Surrogate-model predictions

formula & space group & case & theory & binding energy of the complex (positive means attraction) for (Li$_{\mathrm{Ga}}$-Cl$_{\mathrm{i}}$)$^{2-}$ from Li$_{\mathrm{Ga}}^{2-}$ + Cl$_{\mathrm{i}}^{0}$ [eV] \\
\hline
beta-Ga2O3 & C2/m & Li on Ga's site next to interstitial Cl & estimated hybrid DFT (HSE06) & 0.87 \\